Neural-network predictions for real and hypothetical materials (not first-principles results)

## NdAgThTe₄ (P2/m)
ML-r2SCAN+rVV10 results
direction-averaged phonon thermal conductivity of the isotopically pure crystal at 300 K from the Boltzmann transport equation with r2SCAN: 1.32 W/(m·K)

## NdBiTh₂O₄ (P4/mmm), temperature: 300
ML-r2SCAN results
direction-averaged phonon thermal conductivity of the isotopically pure crystal at 300 K from the Boltzmann transport equation with r2SCAN: 6.9 W/(m·K)

## Rb₃Ca₂PaS₆ (C2/m), calculated at 300 K
ML-r2SCAN+rVV10 results
phonon thermal conductivity of the isotopically pure crystal: 2.81 W/(m·K)

## PbGe₃S₄ (Pm), temperature: 300
ML-r2SCAN+rVV10 results
direction-averaged phonon thermal conductivity of the isotopically pure crystal at 300 K from the Boltzmann transport equation with r2SCAN: 2.30 W/(m·K)

## Cu₂ZnUTe₂Pt₂ (P1̄)
ML-r2SCAN+rVV10 results
direction-averaged phonon thermal conductivity of the isotopically pure crystal at 300 K from the Boltzmann transport equation with r2SCAN: 1.21 W/(m·K)

## Cs₃Cu₃Bi₂S₇ (P1)
ML-r2SCAN results
direction-averaged phonon thermal conductivity of the isotopically pure crystal at 300 K from the Boltzmann transport equation with r2SCAN: 0.42 W/(m·K)

## Zn₅Te₄Se (P3m1), calculated at 300 K
ML-r2SCAN+rVV10 results
phonon thermal conductivity of the isotopically pure crystal: 9.5 W/(m·K)

## LaY₂P₃O₁₂ (Pmm2), calculated at 300 K
ML-r2SCAN results
phonon thermal conductivity of the isotopically pure crystal: 2.18 W/(m·K)

## MgTiN₂ (R3̄m), calculated at 300 K
ML-r2SCAN results
phonon thermal conductivity of the isotopically pure crystal: 12.2 W/(m·K)

## RbNaAsS₃ (C2/m), calculated at 300 K
ML-r2SCAN+rVV10 results
phonon thermal conductivity of the isotopically pure crystal: 0.67 W/(m·K)

## CrAl(BO3)2 (R-3)
ML-r2SCAN results
direction-averaged phonon thermal conductivity of the isotopically pure crystal at 300 K from the Boltzmann transport equation with r2SCAN: 37 W/(m·K)

## Mg₆Cd₂SeO₇ (P4̄m2)
ML-r2SCAN results
direction-averaged phonon thermal conductivity of the isotopically pure crystal at 300 K from the Boltzmann transport equation with r2SCAN: 15.4 W/(m·K)

## sodium disulfide (P6₃/mmc), calculated at 300 K
ML-r2SCAN results
phonon thermal conductivity of the isotopically pure crystal: 1.89 W/(m·K)

## Ba₂H₃Br (P3̄m1), calculated at 300 K
ML-r2SCAN results
phonon thermal conductivity of the isotopically pure crystal: 2.45 W/(m·K)

## Ra2ScNbO6 (R3), temperature: 300
ML-r2SCAN results
direction-averaged phonon thermal conductivity of the isotopically pure crystal at 300 K from the Boltzmann transport equation with r2SCAN: 3.8 W/(m·K)

## Ba₃Sr₉Sc₄O₁₆F₄ (P422), calculated at 300 K
ML-r2SCAN results
phonon thermal conductivity of the isotopically pure crystal: 2.07 W/(m·K)

## Ca4Mg6Si5O20 (I4132), at 300 K
ML-r2SCAN results
phonon thermal conductivity of the isotopically pure crystal: 4.7 W/(m·K)

## Cs₂PbGe₃O₉ (P6₃/m)
ML-r2SCAN results
direction-averaged phonon thermal conductivity of the isotopically pure crystal at 300 K from the Boltzmann transport equation with r2SCAN: 1.36 W/(m·K)

## CaMnO₂Br (C2/m), calculated at 300 K
ML-r2SCAN+U results
phonon thermal conductivity of the isotopically pure crystal: 5.2 W/(m·K)

## Ba2Co(BO3)2 (C2/m), at 300 K
ML-r2SCAN results
phonon thermal conductivity of the isotopically pure crystal: 2.92 W/(m·K)

## BaSrYSbO₆ (P222), calculated at 300 K
ML-r2SCAN+U results
phonon thermal conductivity of the isotopically pure crystal: 2.12 W/(m·K)

## Li₂Ni₃Ge₃Se₉S₄ (P6₃/mmc), calculated at 300 K
ML-r2SCAN+rVV10 results
phonon thermal conductivity of the isotopically pure crystal: 2.76 W/(m·K)

## LiYMo₆S₈ (P1̄), calculated at 300 K
ML-r2SCAN+rVV10 results
phonon thermal conductivity of the isotopically pure crystal: 1.61 W/(m·K)

## GaSiCN (Pmn21), temperature: 300
ML-r2SCAN+rVV10 results
direction-averaged phonon thermal conductivity of the isotopically pure crystal at 300 K from the Boltzmann transport equation with r2SCAN: 192 W/(m·K)

## ErSF (P4/nmm), calculated at 300 K
ML-r2SCAN results
phonon thermal conductivity of the isotopically pure crystal: 5.1 W/(m·K)

## LaTaO4 (Cmc21), at 300 K
ML-r2SCAN results
phonon thermal conductivity of the isotopically pure crystal: 2.42 W/(m·K)

## hafnium germanate (Cmmm)
ML-r2SCAN results
direction-averaged phonon thermal conductivity of the isotopically pure crystal at 300 K from the Boltzmann transport equation with r2SCAN: 19.2 W/(m·K)

## K2In2TeS (R-3m)
ML-r2SCAN results
direction-averaged phonon thermal conductivity of the isotopically pure crystal at 300 K from the Boltzmann transport equation with r2SCAN: 0.93 W/(m·K)

## Ag₂GaBTe₄ (I4̄)
ML-r2SCAN results
direction-averaged phonon thermal conductivity of the isotopically pure crystal at 300 K from the Boltzmann transport equation with r2SCAN: 1.28 W/(m·K)

## BaCaMgSbAs (Cmc21), at 300 K
ML-r2SCAN+rVV10 results
phonon thermal conductivity of the isotopically pure crystal: 2.38 W/(m·K)

## LiPt₂S₃ (P3̄m1), calculated at 300 K
ML-r2SCAN results
phonon thermal conductivity of the isotopically pure crystal: 4.9 W/(m·K)

## Ra3Sr3Zn3Ga2Te9Se4 (P63/m), at 300 K
ML-r2SCAN+rVV10 results
phonon thermal conductivity of the isotopically pure crystal: 0.57 W/(m·K)